Predictions of a model fitted to DFT for possibly hypothetical materials (not first-principles results):

[ML-r2SCAN with HSE06's shift] amorphous In64Zn18Sn18 oxide (remark: a learned potential made the glass; this method failed a lab check): predicted Tauc gap = 2.0 eV
[ML-r2SCAN with HSE06's shift] amorphous Si69Ge19B12 oxide (remark: a learned potential made the glass; this method failed a lab check): predicted Tauc gap = 6.3 eV
[ML-r2SCAN with HSE06's shift] a-Zr0.94Si0.06O2 (remark: a learned potential made the glass; this method failed a lab check): predicted Tauc gap = 5.1 eV
[ML-r2SCAN with HSE06's shift] a-Si0.56B0.24Ba0.2OxNy (N/(N+O) = 0.29) (remark: a learned potential made the glass; this method failed a lab check): predicted Tauc gap = 5.2 eV